ML-r2SCAN meta-GGA gives DyFSe in Pnma, no. 62 (T = 300 K) a phonon thermal conductivity of the isotopically pure crystal of 3.6 W/(m K).